# Properties predicted by machine learning for known or invented materials (not calculations)

Calculations on RbIn(TeO4)2 [C2/m] with ML-r²SCAN yield a κ$_{L}$ (avg., isotopically pure, 300 K, r2SCAN-BTE) of 1.8 W/m·K.

With ML-r²SCAN, we obtain for La$_{2}$InH$_{3}$O$_{3}$ [R$\bar{3}$m, no. 166] (temperature: 300) a κ$_{L}$ (avg., isotopically pure, 300 K, r2SCAN-BTE) of 8 W/m·K.

Calculations on BaTe$_{2}$O$_{5}$ [C2, no. 5] with ML-r²SCAN yield a κ$_{L}$ (avg., isotopically pure, 300 K, r2SCAN-BTE) of 0.8 W/m·K.

With ML-r²SCAN+rVV10, we obtain for Al2Ga4As3N3 [I-4m2] a κ$_{L}$ (avg., isotopically pure, 300 K, r2SCAN-BTE) of 40 W/m·K.

With ML-r²SCAN+rVV10, we obtain for Y3NiAlS7 [P63] (at 300 K) an isotopically pure κ$_{ph}$ of 2.0 W/m·K.

Calculations on CrC$_{2}$O$_{4}$ [P2$_{1}$/c, no. 14] (at 300 kelvin) with ML-r²SCAN+U yield an isotopically pure κ$_{ph}$ of 4 W/m·K.

Calculations on ScAsSe$_{2}$S$_{2}$ [P$\bar{1}$, no. 2] (at 300 kelvin) with ML-r²SCAN+rVV10 yield an isotopically pure κ$_{ph}$ of 2.2 W/m·K.

With ML-r²SCAN+rVV10, we obtain for KLiTe2 [Pnma] a κ$_{L}$ (avg., isotopically pure, 300 K, r2SCAN-BTE) of 0.7 W/m·K.

Calculations on ordered Y$_{2}$Te$_{0.5}$S$_{2.5}$ [C2/m, no. 12] (at 300 kelvin) with ML-r²SCAN yield an isotopically pure κ$_{ph}$ of 4 W/m·K.

With ML-r²SCAN, we obtain for Hg$_{2}$ZnCuO$_{4}$ [P$\bar{1}$, no. 2] (at 300 kelvin) an isotopically pure κ$_{ph}$ of 6 W/m·K.

Calculations on ordered InSb$_{0.25}$P$_{0.75}$ [P$\bar{4}$3m, no. 215] (at 300 kelvin) with ML-r²SCAN+rVV10 yield an isotopically pure κ$_{ph}$ of 20 W/m·K.

Calculations on Cu$_{2}$HgSiTeI$_{3}$ [Cm, no. 8] (at 300 kelvin) with ML-r²SCAN yield an isotopically pure κ$_{ph}$ of 0.5 W/m·K.

With ML-r²SCAN, we obtain for Li2CeSe3 [C2/m, No. 12] (temperature: 300) a κ$_{L}$ (avg., isotopically pure, 300 K, r2SCAN-BTE) of 1.3 W/m·K.

With ML-r²SCAN, we obtain for manganese thiochromite [Cm, no. 8] (at 300 kelvin) an isotopically pure κ$_{ph}$ of 6 W/m·K.

Calculations on MgSnSi$_{3}$O$_{9}$ [P$\bar{6}$c2, no. 188] (at 300 kelvin) with ML-r²SCAN yield an isotopically pure κ$_{ph}$ of 7 W/m·K.

With ML-r²SCAN+rVV10, we obtain for AgHgBiTe$_{3}$ [P1, no. 1] a κ$_{L}$ (avg., isotopically pure, 300 K, r2SCAN-BTE) of 0.4 W/m·K.